# Surrogate-model predictions for known or invented materials

Q: What does ML-DFT (r2SCAN) give for Sc4MgZn5 [P4/mmm]?
A: The permittivity at 633 nm (ε1) is -1.5.

Q: What does ML-DFT (r2SCAN) give for Y4SnNSb [Cmcm]?
A: The permittivity at 633 nm (ε1) is 5.0.

Task: estimate the ML-DFT (r2SCAN) result for Y2CoP [Amm2].
Answer: permittivity at 633 nm (ε1) 3.2

Q: What does ML-r2SCAN+rVV10 give for ordered Ba0.8Sr1.2ZnBiAs [P-6m2]?
A: The permittivity at 633 nm (ε1) is 16.1.

Q: What does ML-DFT (r2SCAN) give for HfTiZn2 [Fm-3m]?
A: The permittivity at 633 nm (ε1) is 2.7.

Q: What does ML-DFT (r2SCAN) give for Ti2NiSe2S2 [P-3m1]?
A: The permittivity at 633 nm (ε1) is 3.4.

Task: estimate the ML-DFT (r2SCAN) result for ZrPtGe [Pnma].
Answer: permittivity at 633 nm (ε1) 8.0

Q: What does ML-DFT (r2SCAN) give for Pb4AlAu5 [P4/mmm]?
A: The permittivity at 633 nm (ε1) is -19.4.